Estimates for ideal, clean interfaces

[ML-r2SCAN+rVV10] film of Ca (001) on SiO2 (100) (rutile type) (remark: this method failed a lab check: a work of adhesion's change between two substrates): work of separation = 0.86 J/m²
[ML-r2SCAN+rVV10] Fm-3m ScAs(100) on P6/mmm MgB2(0001): work of separation = 2.28 J/m²
[ML-r2SCAN+rVV10] Pm-3m VTc(111) on Fm-3m CoSi2(110): work of separation = 4.5 J/m²
[ML-r2SCAN+rVV10] Pmmn Cu3Al(021) on P42/mnm MnO2(101) (remark: this method failed a lab check: work of separation): work of separation = 2.43 J/m²
[ML-r2SCAN+rVV10] Pnma MoGe2(001) on I4/mcm TiSb2(101): work of separation = 2.25 J/m²
[ML-r2SCAN+rVV10] Ba2BiSbO6 (0001) with a Fe (110) overlayer (remark: this method failed a lab check: work of separation): work of separation = 0.61 J/m²
[ML-r2SCAN+rVV10] Ni (100) with a FeAl6 (111) overlayer: work of separation = 4.55 J/m²
[ML-r2SCAN+rVV10] KSmS2 (10-14) with a Ge (110) overlayer: work of separation = 0.58 J/m²
[ML-r2SCAN+rVV10] La2O2S (0001) with a Cu3Al (021) overlayer (remark: this method failed a lab check: work of separation): work of separation = 1.06 J/m²
[ML-r2SCAN+rVV10] LiB3O5 (100) with a Hf5Te4 (100) overlayer (remark: this method failed a lab check: work of separation): work of separation = 0.9 J/m²
[ML-r2SCAN+rVV10] Ta2B (211) with an YSb (100) overlayer: work of separation = 2.41 J/m²
[ML-r2SCAN+rVV10] Ge4As2Te7 (0001) with a LaZn5 (0001) overlayer (remark: this method failed a lab check: work of separation): work of separation = 1.05 J/m²
[ML-r2SCAN+rVV10] Pm-3m SrMg(110) on Pbcn FeAl3Si2(001): work of separation = 2.13 J/m²
[ML-r2SCAN+rVV10] P63/mmc C(0001) on Pm-3m Mg3NF3(100) (remark: this method failed a lab check: work of separation): work of separation = 0.39 J/m²
[ML-r2SCAN+rVV10] LaSF (001) with a Rh (111) overlayer (remark: this method failed a lab check: work of separation): work of separation = 2.06 J/m²
[ML-r2SCAN+rVV10] Fm-3m SrCl2(111) on Fm-3m BaF2(111): work of separation = 0.43 J/m²
[ML-r2SCAN+rVV10] FePt (001) with a ThN (111) overlayer: work of separation = 4.32 J/m²
[ML-r2SCAN+rVV10] I4/mcm CuAl2(101) on I-42m Zr3GeO8(103) (remark: this method failed a lab check: work of separation): work of separation = 2.37 J/m²
[ML-r2SCAN+rVV10] P63/mmc Co(0001) on I4/mmm Nd2O2Te(103) (remark: this method failed a lab check: work of separation): work of separation = 1.56 J/m²
[ML-r2SCAN+rVV10] Ir2Si (100) with a NdGa2 (10-11) overlayer: work of separation = 3.89 J/m²
[ML-r2SCAN+rVV10] tetragonal ZrO2 (100) with a SiO2 (100) (P41212) overlayer: work of separation = 2.75 J/m²
[ML-r2SCAN+rVV10] YB2 (10-11) with a CoGe (100) overlayer: work of separation = 2.97 J/m²
[ML-r2SCAN+rVV10] C2/m TaSb2(10-1) on I4/mmm TiAl3(001): work of separation = 2.05 J/m²
[ML-r2SCAN+rVV10] CaTi2O4 (010) with a ZrRu (110) overlayer: work of separation = 2.85 J/m²